Note: every value here is a machine-learned estimate of the named method's result; none was calculated or measured. Some random noise has been added.

Estimated vacancy-dopant cluster binding energy (amount by which the neutral cluster lies below all its isolated neutral parts) for a monovacancy with one Al and one P substituted in its first shell in silicon (ML-estimated HSE06): 3.4 eV.
Entry for Ni at a site normally held by Si and S substituting for Ge side by side in SiGe, ordered as zinc blende (the real alloy is random): ML-estimated HSE06 binding energy (drop in energy from two distant neutral defects to one neutral pair) = about 2.0 eV.
For the interstitial binding energy (relative to the existing neutral cluster and a distant neutral interstitial, positive if bound) for an interstitial Al atom added to the N4V complex in Ge (Fd-3m), the ML-estimated HSE06 value is about 2.6 eV.
If ML-estimated HSE06 is used for the dopant-decorated vacancy In3V in Si after capturing an interstitial Ag atom, the resulting interstitial detachment energy (cost of moving the added interstitial far from the cluster, all species neutral) is 2.1 eV.
Checked the ML-estimated HSE06 trap binding energy (last interstitial only, all species neutral, positive if trapped) for one N atom in an interstitial position attached to the Al2V cluster in Ge (Fd-3m) and got about 4.7 eV.
The predicted neutral-state binding energy for the first-neighbour pair formed by an interstitial Mn atom and the S_Si substitutional defect in silicon, using ML-estimated HSE06, is 1.36 eV.
Based on ML-estimated HSE06, the binding energy (separated minus paired, all defects neutral) for a single Zn atom replacing Si paired with the S-on-Si substitution at nearest-neighbour distance in Si (Fd-3m) is estimated at 2.7 eV.
Modelling the complex formed when a single Au interstitial joins a single Bi4V defect in Ge with ML-estimated HSE06, one finds that the trap binding energy (last interstitial only, all species neutral, positive if trapped) is about 1.0 eV.
Q: What is the ML-estimated HSE06 pair binding energy (neutral charge states, negative if unbound) for Ru at an interstitial site next to substitutional Au in germanium? A: 1.37 eV.
If ML-estimated HSE06 is used for the Au_i defect bound to a cluster of two Te substituted next to a vacancy in germanium (remark: all defects neutral), the resulting interstitial-to-cluster binding energy is 2.85 eV.
If you need the neutral-state binding energy for substitutional Sb on the Ge site and Mn at a site normally held by Ge on neighbouring sites in germanium, ML-estimated HSE06 gives 1.3 eV.
Within ML-estimated HSE06, the complex binding energy (sum of the two neutral formation energies minus that of the neutral pair) for B at a site normally held by Ge directly beside a single Ru interstitial in germanium comes to 1.3 eV.
For a dopant-vacancy complex of composition N4V in germanium, the ML-estimated HSE06 vacancy-dopant cluster binding energy (amount by which the neutral cluster lies below all its isolated neutral parts) is 7.2 eV.
